Ti3CrI3Cl8 (F222), Cl migration by the vacancy mechanism, charge: -1, path: the easiest
functional: ML-r²SCAN+U+rVV10 on a learned potential's paths
migration barrier: 0.7 eV

SrMoO4 (I41/a), Sr migration by the vacancy mechanism, charge: 2, path: the easiest
functional: ML-HSE06 on a learned potential's paths
migration barrier: 1.8 eV

B₂Mo (No. 139), diffusion of interstitial B, path: the easiest
functional: ML-r²SCAN on a learned potential's paths
migration barrier: 0.8 eV

O₂Si (No. 13), O vacancy diffusion, ion charge: -2, path: the easiest
functional: ML-HSE06 on a learned potential's paths
migration barrier: 1.0 eV

BeCu₈Si (No. 12), Cu vacancy diffusion, path: the easiest
functional: ML-r²SCAN on a learned potential's paths
migration barrier: 0.6 eV

Rb2TiO3 (P212121), Rb migration by the vacancy mechanism, charge: 1, path: the easiest
functional: ML-r²SCAN on a learned potential's paths
migration barrier: 0.4 eV

GeNa₄P₄Sn₃ (No. 156), diffusion of interstitial Sn, ion charge: 3, path: the easiest
functional: ML-HSE06 on a learned potential's paths
migration barrier: 0.4 eV

Hf₂O (No. 194), O vacancy diffusion, path: the easiest
functional: ML-r²SCAN on a learned potential's paths
migration barrier: 2.7 eV

CaSnSi3O9 (P-6c2), Ca migration by the interstitial mechanism, charge: 2, path: the easiest
functional: ML-r²SCAN on a learned potential's paths
migration barrier: 2.1 eV

Cs₄GaO₇TiY (No. 15), Y vacancy diffusion, ion charge: 3, path: the easiest
functional: ML-r²SCAN on a learned potential's paths
migration barrier: 2.5 eV

BaBr₂O₆ (No. 43), Br vacancy diffusion, ion charge: 2, path: the easiest
functional: ML-HSE06 on a learned potential's paths
migration barrier: 1.0 eV

HO₃PRb₂ (No. 132), H vacancy diffusion, ion charge: 3, path: the easiest
functional: ML-HSE06 on a learned potential's paths
migration barrier: 0.7 eV

BiCo₂Zr₈ (No. 12), Zr vacancy diffusion, path: the easiest
functional: ML-r²SCAN on a learned potential's paths
migration barrier: 0.7 eV

As₁₂CdMg₂ (No. 14), Cd vacancy diffusion, ion charge: 2, path: the easiest
functional: ML-HSE06 on a learned potential's paths
migration barrier: 1.4 eV

Cu₃O₇Ti₂ (No. 139), O vacancy diffusion, ion charge: -2, path: the easiest
functional: ML-HSE06 on a learned potential's paths
migration barrier: 0.6 eV

Al₂S₅SrZn (No. 18), diffusion of interstitial Al, ion charge: 1, path: the easiest
functional: ML-r²SCAN on a learned potential's paths
migration barrier: 0.9 eV